Approximate values from a learned model for materials that may not exist (not calculations).

Calculations on BaPO4 (P21212) with ML-r2SCAN meta-GGA yield an enthalpy of formation of -2.67 eV/atom.
Calculations on SrRhFe2Ga (P4/mmm) with ML-r2SCAN meta-GGA yield a predicted band gap of 0.00 eV.
With ML-r²SCAN+rVV10, we obtain for the Ti-terminated Ti3SiC2 (0001)–Cr (110) interface (remark: this method failed a lab check) a work of separation (WoS) of 4.45 J m⁻².
Calculations on MgIrIn2 (Cmcm) with ML-r2SCAN meta-GGA yield a compression modulus of 93 GPa.
With ML-r2SCAN meta-GGA, we obtain for the Mg impurity in Cu at T = 600 K a free energy of solute segregation to grain boundaries of -0.46 eV.
With ML-r2SCAN meta-GGA, we obtain for W and Pb on each other's sites in Pb2WO5 (P3c1) (charge: 0) a site-exchange energy for two neighboring atoms of 4.37 eV.
With an ML model of the study of adsorption in HSE06+D4 (starting from r²SCAN's structures), we obtain for a (10-16)-oriented surface of TaVB2C (P3m1) an oxygen adsorption energy E_ads at the HSE06-D4 level of -1.57 eV.
With ML-r²SCAN+U+rVV10, we obtain for GaVO4 (P-1) a modulus of rigidity (G) of 49 GPa.